# ML estimates for possibly hypothetical materials

ML-r2SCAN meta-GGA run on crystalline W3ZrC4 electrode on a-ZrO2, interfacial oxygen 2 nm⁻² (remark: a learned potential made the glass) finished: unrelaxed work of separation = 3.6 J/m²
ML-r2SCAN meta-GGA run on Co3Nb on amorphous Al2O3 (remark: a learned potential made the glass) finished: unrelaxed work of separation = 2.1 J/m²
ML-r2SCAN meta-GGA run on Ti3Sn electrode on a-ZrO2 (remark: a learned potential made the glass) finished: unrelaxed work of separation = 3.1 J/m²
ML-r2SCAN meta-GGA run on Ti3Co electrode on a-ZrO2 (remark: a learned potential made the glass) finished: unrelaxed work of separation = 4.2 J/m²
ML-r2SCAN meta-GGA run on NbSn on amorphous SiO2 (remark: a learned potential made the glass) finished: unrelaxed work of separation = 0.1 J/m²
ML-r2SCAN meta-GGA run on RuPt electrode on a-HfSiO4 (remark: a learned potential made the glass) finished: unrelaxed work of separation = 0.9 J/m²
ML-r2SCAN meta-GGA run on crystalline HfMoC2 electrode on a-Al2O3 (remark: a learned potential made the glass) finished: unrelaxed work of separation = 1.4 J/m²
ML-r2SCAN meta-GGA run on WFe on amorphous ZrO2 with 4.5 O/nm² between them (remark: a learned potential made the glass) finished: unrelaxed work of separation = 3.1 J/m²
ML-r2SCAN meta-GGA run on Tl3Hf electrode on a-HfO2 (remark: a learned potential made the glass) finished: unrelaxed work of separation = 1.2 J/m²
ML-r2SCAN meta-GGA run on crystalline HfAlN2 electrode on a-ZrO2 (remark: a learned potential made the glass) finished: unrelaxed work of separation = 3.6 J/m²
ML-r2SCAN meta-GGA run on Pt3Sc electrode on a-Al2O3 (remark: a learned potential made the glass) finished: unrelaxed work of separation = 2.0 J/m²
ML-r2SCAN meta-GGA run on crystalline Nb3HfC4 electrode on a-ZrO2 (remark: a learned potential made the glass) finished: unrelaxed work of separation = 1.9 J/m²
ML-r2SCAN meta-GGA run on largely disordered Ti3Ir electrode on a-HfO2, interfacial oxygen 4.5 nm⁻² (remark: a learned potential made the glass) finished: unrelaxed work of separation = 4.2 J/m²
ML-r2SCAN meta-GGA run on Nb3Mo electrode on a-HfSiO4, interfacial oxygen 7 nm⁻² (remark: a learned potential made the glass) finished: unrelaxed work of separation = 1.8 J/m²
ML-r2SCAN meta-GGA run on crystalline YZrN2 electrode on a-Al2O3 (remark: a learned potential made the glass) finished: unrelaxed work of separation = 1.9 J/m²
ML-r2SCAN meta-GGA run on crystalline HfTaN2 electrode on a-HfO2, interfacial oxygen 2 nm⁻² (remark: a learned potential made the glass) finished: unrelaxed work of separation = 3.1 J/m²